# ML estimates for possibly hypothetical materials

Calculations on amorphous antimony-tellurium-selenium (6 at.% Sb, 82 at.% Te and 12 at.% Se) with ML-r2SCAN+rVV10 (remark: a learned potential made the glass) yield an E of 18.9 GPa. Calculations on Ni(111) in contact with NaCl(110) (rock salt type) with ML-r2SCAN+rVV10 with HSE06 band edges yield an n-SBH of 2.52 eV. With ML-r2SCAN with HSE06 band edges, we obtain for V_In in In3Cu3AgAs3Se9S2 (space group P-1) (in the growth that favours it most) (remark: further charges may be stable) a defect formation energy E^f for a mid-gap Fermi level of 1.19 eV. With ML-r2SCAN+rVV10 with HSE06 band edges, we obtain for a hexagonal Nb5N6(10-12) contact to tetragonal PdSe(001) (remark: this method failed a lab check) an n-SBH of 0.09 eV. With ML-HSE06+SOC, we obtain for In0.375Al0.4375Ga0.1875As/In0.625Ga0.375As on InP(001) (remark: this method failed a lab check) a VBO (In0.375Al0.4375Ga0.1875As − In0.625Ga0.375As) of -0.22 eV. Calculations on LaAsO4 (space group P-1) with ML-DFT-r2SCAN yield an ε(0) of 13.0. With ML-r2SCAN+rVV10 with HSE06 band edges, we obtain for R-3m Bi2Te2S(0001) on Fm-3m SrF2(111) a VBO (Bi2Te2S − SrF2) of 4.06 eV. Calculations on LaS2SiC (space group P4/mmm) with ML-DFT-r2SCAN yield a predicted band-gap energy of 0.00 eV. Calculations on amorphous Si24Ge5Se71 with ML-r2SCAN+rVV10 (remark: a learned potential made the glass) yield an energy of formation ΔE_f of -0.31 eV atom⁻¹. Calculations on Li_i in HfS2 (space group P-3m1) with ML-r2SCAN+rVV10 with HSE06 band edges (remark: further charges may be stable) yield a (+/0) defect level above the top of the valence band of 1.84 eV. Calculations on Rb2Mg2BiSb (space group P4mm) with ML-r2SCAN+rVV10 yield a conduction-band effective mass of 0.155 m₀. Calculations on Na(110) on TiSi2(010) (C49 structure) with ML-r2SCAN+rVV10 (remark: this method failed a lab check) yield an interface separation energy of 1.13 J m-2. Calculations on Al on Zr's site in Pb2ZrTiO6 (space group P4mm) with ML-r2SCAN with HSE06 band edges (remark: further charges may be stable) yield a (0/−) defect level above the top of the valence band of 0.26 eV. With ML-r2SCAN+U, we obtain for GaCrCl2F (space group Cm) a hole effective mass m_h* of 3.7 m₀. Calculations on RuGa2 (space group Pmmn) with ML-DFT-r2SCAN yield an average linear thermal expansivity at T = 300 K of 9.9 ×10⁻⁶ K⁻¹. With ML-r2SCAN+rVV10 with HSE06 band edges, we obtain for Sb on Te's site in Ag2Al2Te3Se (space group C2) (in the growth that favours it most) (remark: further charges may be stable) a defect formation energy E^f for a mid-gap Fermi level of 0.83 eV. Calculations on Br_Se in SiAs4Se8 (space group F-43m) (in the growth that favours it most) with ML-r2SCAN+rVV10 with HSE06 band edges (remark: further charges may be stable) yield a defect formation energy E^f for a mid-gap Fermi level of 0.66 eV. With ML-r2SCAN+rVV10, we obtain for monolayer Bi2Te3 on Ir(100) a work per unit area to rigidly separate the interface of 2.86 J m-2. With ML-r2SCAN with HSE06 band edges, we obtain for CuS2 on 3C-SiC(001) (remark: this method failed a lab check) an n-SBH of -0.05 eV. Calculations on ErFe2Co3 (space group Cmmm) with ML-DFT-r2SCAN yield a shear elastic modulus of 63 GPa. With ML-DFT-HSE06, we obtain for a-Si-Y-O (cation ratio Si:Y = 54:46) (remark: a learned potential made the glass) a predicted electronic gap counting tail states of 5.73 eV. Calculations on I4/mmm Sr4As2O(110) on Fm-3m Rb2S(111) with ML-r2SCAN+rVV10 (remark: this method failed a lab check) yield a work of separation per unit area of 0.62 J m-2. With ML-DFT-r2SCAN, we obtain for U3Pa3Ta3Sn2Au2 (space group P6_3/mmc) a formation energy per atom of -0.20 eV atom⁻¹. With ML-r2SCAN+rVV10, we obtain for a neutral Ti vacancy in Sn2SiTi (space group I-42d) (Ti-rich) a defect formation enthalpy ΔH_f of 2.39 eV. Calculations on V_Ca in CaGa2SiN4 (space group I-42m) (in the growth that favours it most) with ML-r2SCAN with HSE06 band edges (remark: further charges may be stable) yield a defect formation energy E^f for a mid-gap Fermi level of 2.83 eV. With an ML model of a dielectric-dependent hybrid+SOC, we obtain for Ca0.5Sr0.5HfO3/PbSn0.25Hf0.75O3, strained to LaInO3 (001) (remark: this method failed a lab check) a CBO (PbHf0.75Sn0.25O3 − Sr0.5Ca0.5HfO3) of -1.88 eV. With ML-DFT-r2SCAN, we obtain for V_Au× in AuTiAsSe2 (space group Cmc2_1) (Au-rich) a defect formation enthalpy ΔH_f of 0.42 eV. Calculations on ML SnS2 supported on HfTe2 with ML-r2SCAN+rVV10 with HSE06 band edges (remark: this method failed a lab check) yield an n-SBH of 0.26 eV. Calculations on orthorhombic Fe3C(010)/hexagonal LaCu2(10-11) with ML-r2SCAN+rVV10 (remark: this method failed a lab check) yield a work of separation per unit area of 3.14 J m-2. Calculations on a-La24.7Si12.8Sc2.4O48.1N12 with ML-DFT-r2SCAN (remark: a learned potential made the glass) yield a per-atom formation energy of -3.04 eV atom⁻¹. With ML-DFT-r2SCAN, we obtain for a Pd2SnO6(211) slab (space group Pm) a surface energy per unit area of 1.26 J m-2. Calculations on Cr and Si on each other's sites in Cr4Si3 (space group Cmcm) (charge: 0) with ML-DFT-r2SCAN yield a total energy change on exchanging the positions of two nearby atoms of 1.84 eV.